Estimates, from a fitted model

For each compound: ML-estimated volume per atom [Å^3]; ML-estimated melting point [K]
Zr2Ca2LaO7 is 13.79, 2439
Rb2CdH12W2O14 is 12.03, 625
LaS3H3 is 17.21, 803
Sn2AlSr5P7 is 26.2, 1506
AlCuGeTe4 (I-4) is 28.6, 991
GaNaS2O6 (Pnma) is 12.80, 833
YbSr2PO6 is 13.03, 2176
MoRb2S3O is 28.0, 844
MgCa2As2 is 25.3, 1597
Bi5Cu2Rb3Se10 (Pnnm) is 28.9, 993
Nd3CdGaSe7 is 25.5, 1419
indium(III) chloride is 26.5, 681
TiNa2Si3H2O10 is 11.83, 1046
Cu2Ca2Ge3H4O12 is 11.17, 1242
Li0.991Rb0.009NiO2 is 9.52, 1423
Sn3Ir2Y3 is 22.3, 1917
Cs2LiBiCl6 (Fm-3m) is 30.2, 840
PdZrLa4 is 31.0, 1012
ordered K0.5Na0.5Br is 31.3, 920
Eu2P3H3O9 is 13.10, 956
PdMn2P2H2O9 is 11.43, 1058
NbPrSr3O7 is 15.25, 2283
HgH9N4SBr2 is 12.33, 456
Rb3Ni2BiO6 is 17.38, 1227
TaNb3Fe2 is 15.59, 1860
Ca7Tc4S19 (C2/m) is 22.0, 1335
NdSi2Ru0.94Fe0.06 is 18.14, 1765
RhGa9Ho2Ge2 is 18.12, 1020
Sr3Si4Pt7 is 18.33, 1715
Gd2Si6Au is 18.24, 1520
CsAsPb2Br6C2 is 30.9, 676
Cu2BiAs0.1P0.9O6 is 12.21, 1284